To the reader: each result here is what a machine-learned model estimates the named functional would give, not a calculation or measurement. Some random noise has been added.

This section concerns a single Ni interstitial sitting between the WGe2 film and the Ge(111) surface (remark: an idealized interface), whose segregation energy (final minus initial energy as the dopant leaves the semiconductor interior for the best interface site) in estimated r2SCAN meta-GGA is about -1.28 eV.
Modelling Mn on C's site next to interstitial Zr in C (Fd-3m) with estimated HSE06 hybrid DFT, one finds that the pairing energy for neutral defects (> 0 is attractive) is 8.0 eV.
We report the estimated HSE06 hybrid DFT association energy (neutral pair from neutral constituents, positive = bound) for interstitial B next to interstitial Pd in diamond-cubic Ge (Fd-3m) as 1.3 eV.
For the film-substrate work of separation (including relaxation, with the impurity remaining on the surface where it is more stable) of the Cu(111)/Ta-terminated Ta2N(0001) interface with 5.5e14 F atoms per square centimetre (remark: this method has passed no lab check, and failed one on pairs that react), estimated r²SCAN+rVV10 yields 2.0 J/m^2.
Note on H on N's site next to interstitial Mo in wurtzite AlN (P63mc): Eb (isolated defects minus complex) for neutral pair from neutral constituents with estimated HSE06 hybrid DFT is about 4.4 eV.
The minimum segregation energy (interface minus semiconductor interior, at the most favourable site) that estimated r2SCAN meta-GGA assigns to the Ta_i defect at the interface of Si(110) with an overlayer of WGe2 (remark: an idealized interface) is -1.38 eV.
What does estimated r2SCAN meta-GGA give for the work of separation (relaxed, with the impurity staying on whichever surface gives the lower energy) of MoSi2(001) coated with Ta(110), with 12.0 atoms/nm² of N at the boundary (remark: not checked against measurements)? 1.0 J/m^2.
The estimated r2SCAN meta-GGA dopant segregation energy (positive if the dopant prefers the semiconductor interior to every interface site) for a single Hf interstitial at the SiGe(110) face beneath a layer of Ti5Ge3 (remark: an idealized interface) is -2.02 eV.
Modelling a pair made of a substitutional sulfur impurity and a substitutional titanium impurity in diamond cubic Si with estimated HSE06 hybrid DFT, one finds that the binding energy E_b (energy cost of separating the pair) for neutral pair from neutral constituents is 1.79 eV.
Density functional theory with estimated r2SCAN meta-GGA puts the segregation energy (minimum dopant energy over interface sites minus its energy within the semiconductor) for an extra S atom between lattice sites sitting between the VGe2 film and the Si(111) surface (remark: an idealized interface) at about -2.5 eV.
